monoclinic YTa3Al6In4Ag3Ir [P2/m, No. 10] was studied in ML-r²SCAN, where its plasma frequency equals 3.17 eV.
tetragonal Mn3Nb2O10 [P4/mcc, No. 124] was studied in ML-r2SCAN+U, where its plasma frequency equals 1.30 eV.
Within ML-r²SCAN, trigonal CaZn2Al2Ge2 [P-3m1, No. 164] is found to have a plasma frequency of 3.14 eV.
Within ML-r²SCAN, TaZn3GaNi7 [R3m] is found to have a plasma frequency of 3.34 eV.
cubic YCu3B [Pm-3m, No. 221] was studied in ML-r²SCAN, where its plasma frequency equals 4.78 eV.
Within ML-r²SCAN, monoclinic Ti20Mn16V3Rh [C2, No. 5] is found to have a plasma frequency of 2.07 eV.
CaRh3As2 [C2/m] was studied in ML-r²SCAN, where its plasma frequency equals 2.41 eV.
Within ML-r²SCAN, Ti3ScRh [Pm-3m] is found to have a plasma frequency of 2.83 eV.
monoclinic Sr2Pd6Bi [C2/m, No. 12] was studied in ML-r²SCAN, where its plasma frequency equals 3.43 eV.
BaPdZn3 [Pm-3m] was studied in ML-r²SCAN, where its plasma frequency equals 3.34 eV.
Cd3ScTa2O9 [P-3m1] was studied in ML-r²SCAN, where its plasma frequency equals 2.33 eV.
orthorhombic TaTbMo [Imma, No. 74] was studied in ML-r²SCAN, where its plasma frequency equals 3.92 eV.
tetragonal Hf2Zr4Mn3Ni6Ru12 [P4/nmm, No. 129] was studied in ML-r²SCAN, where its plasma frequency equals 3.22 eV.
Within ML-r2SCAN+rVV10, hexagonal SrMnPd2As2 [P63/mmc, No. 194] is found to have a plasma frequency of 3.72 eV.
hexagonal La7Cu18Sn9Au3 [P63/mmc, No. 194] was studied in ML-r²SCAN, where its plasma frequency equals 2.50 eV.
Within ML-r2SCAN+rVV10, Ca3AgAl3Ge2 [P-62m] is found to have a plasma frequency of 2.53 eV.
monoclinic V8AlGe2 [C2/m, No. 12] was studied in ML-r²SCAN, where its plasma frequency equals 1.69 eV.
tetragonal PdHf2Ni2 [P4/mbm, No. 127] was studied in ML-r²SCAN, where its plasma frequency equals 3.82 eV.
Within ML-r²SCAN, tetragonal Ta2NbRu3 [P4/mmm, No. 123] is found to have a plasma frequency of 4.60 eV.
tetragonal MoPd9Ag2 [P4/mmm, No. 123] was studied in ML-r²SCAN, where its plasma frequency equals 3.47 eV.
Within ML-r²SCAN, tetragonal Sc3WRu4 [P4/mmm, No. 123] is found to have a plasma frequency of 4.65 eV.
Within ML-r²SCAN, tetragonal PrPd2O4 [I41/a, No. 88] is found to have a plasma frequency of 2.27 eV.
orthorhombic LaZn7Al5 [Imm2, No. 44] was studied in ML-r²SCAN, where its plasma frequency equals 5.40 eV.
Within ML-r2SCAN+rVV10, La2CoSb4 [P63/mcm] is found to have a plasma frequency of 3.50 eV.